Estimated by a model fitted to DFT

ScSb(100)/NiAs(10-10) junction by ML-r²SCAN+rVV10 => separation work 0.99 J/m^2
V3Sn(110)/K2PtS2(001) junction by ML-r²SCAN+rVV10 (remark: this method failed a lab check: work of separation) => separation work 1.23 J/m^2
I4/mcm Ta2Ni(110) on P4/mmm Sr2Nb5O9(001) by ML-r²SCAN+rVV10 => separation work 2.88 J/m^2
Li3TaO4(001)/KN3(001) junction by ML-r²SCAN+rVV10 => separation work 0.54 J/m^2
Au(111)/Ta(110) junction by ML-r²SCAN+rVV10 => separation work 4.09 J/m^2
SrMg(111)/Er2O2Se(0001) junction by ML-r²SCAN+rVV10 (remark: this method failed a lab check: work of separation) => separation work 1.28 J/m^2
MgTe2(100)/CaSO4(010) junction by ML-r²SCAN+rVV10 => separation work 0.46 J/m^2
I4/mmm TaNi2(110) on P63mc Ru7B3(10-10) by ML-r²SCAN+rVV10 => separation work 5.41 J/m^2
Pd4Se(100)/CaPdF6(01-12) junction by ML-r²SCAN+rVV10 (remark: this method failed a lab check: work of separation) => separation work 1.19 J/m^2
Au(111) bonded to ZnGa2O4(001) by ML-r²SCAN+rVV10 (remark: this method failed a lab check: a work of adhesion's change between two substrates) => ideal work of separation (W_sep) 1.03 J/m^2
TaGe2(10-10)/cubic CdS(110) junction by ML-r²SCAN+rVV10 (remark: this method failed a lab check: work of separation) => separation work 1.34 J/m^2
Pm-3m NbIr3(110) on Immm Sr2PdO3(001) by ML-r²SCAN+rVV10 (remark: this method failed a lab check: work of separation) => separation work 2.12 J/m^2
V5Si3(100)/TeO2(101) junction by ML-r²SCAN+rVV10 (remark: this method failed a lab check: work of separation) => separation work 4.23 J/m^2
Fm-3m InTe(100) on Cmce Ga(100) by ML-r²SCAN+rVV10 => separation work 0.8 J/m^2
Pmmn Cu3Al(100) on Fm-3m PtSn2(111) by ML-r²SCAN+rVV10 => separation work 1.72 J/m^2
FeAl6(001)/Ca2AsI(0001) junction by ML-r²SCAN+rVV10 (remark: this method failed a lab check: work of separation) => separation work 0.29 J/m^2
Ru(0001)/SiGe(110) junction by ML-r²SCAN+rVV10 (remark: this method failed a lab check: work of separation) => separation work 3.97 J/m^2
FePd(001)/GaAs(110) junction by ML-r²SCAN+rVV10 (remark: this method failed a lab check: work of separation) => separation work 2.27 J/m^2
CdSiAs2(101)/CuScS2(11-20) junction by ML-r²SCAN+rVV10 => separation work 0.54 J/m^2
PrPt2(110)/Ru(0001) junction by ML-r²SCAN+rVV10 => separation work 3.68 J/m^2
ScTe(10-13)/RbTmS2(0001) junction by ML-r²SCAN+rVV10 (remark: this method failed a lab check: work of separation) => separation work 0.43 J/m^2
NbP(103)/WSi2(001) junction by ML-r²SCAN+rVV10 => separation work 2.58 J/m^2
Sr2NBr(10-14)/MoSe2(0001) junction by ML-r²SCAN+rVV10 => separation work 0.48 J/m^2
P-3m1 Ti2O(10-10) on Pbcn Mo2C(111) by ML-r²SCAN+rVV10 => separation work 5.03 J/m^2